Source of all values: a machine-learned model estimating the named method's output, not calculations or measurements. Some random noise has been added.

[estimated HSE] The binding energy (positive if they attract) (between neutral defects) for the Be_Ge-Br_Ge associate in diamond-cubic Ge (Fd-3m) is about 2.41 eV.
For Ca on Si's site next to P on O's site in ZrSiO4 (I41/amd), estimated HSE gives the association energy for neutral pair from neutral constituents (positive = bound) as 5.51 eV.
The cumulative binding energy obtained with estimated HSE for a vacancy whose nearest neighbours include one In and three C in diamond-cubic Ge (Fd-3m) (remark: all defects neutral) is 0.7 eV.
The estimated r2SCAN+rVV10 functional places the relaxed work of separation (cost per unit area of detaching the film, with the impurity on the more favourable face) for Mg(0001)/MoB₂(101̄4) with an amount of nitrogen equivalent to 3/4 ML between film and substrate (remark: this method has passed no lab check, and failed one on pairs that react) at 2.6 J/m^2.
The estimated HSE value of the binding energy for neutral defects (positive means attraction) for a complex of Nb replacing Zn and Ti at an interstitial site in zinc selenide (ZnSe) is 2.02 eV.
In estimated r²SCAN, the segregation energy (dopant energy at the best interface site minus that inside the semiconductor) associated with a single copper interstitial where RhSi meets Ge(100) (remark: an idealized interface) is -1.9 eV.
The table lists the estimated HSE capture energy (drop in energy on adding one neutral interstitial to the neutral cluster) for an extra ruthenium atom between lattice sites added to a vacancy with three Si on neighbouring lattice sites in diamond-cubic Ge (Fd-3m) as 4.7 eV.
As for Ag$_{Ge}$-Sn$_{Ge}$ in zinc blende SiGe (F$\bar{4}$3m, No. 216, modeled as an ordered alloy), the binding energy E$_{b}$ (neutral defects, energy cost of separating the pair) with estimated HSE comes out at -0.1 eV.
Here the work of adhesion (energy per area to part the interface into relaxed surfaces, leaving the impurity where the energy is lower) for an overlayer of AgMg(110) on TiSi-terminated Ti₅Si₃(101̄1) with oxygen at a dose of 9.8e14 cm^-2 at the buried interface (remark: this method has passed no lab check, and failed one on pairs that react) is given by estimated r2SCAN+rVV10 as 1.8 J/m^2.
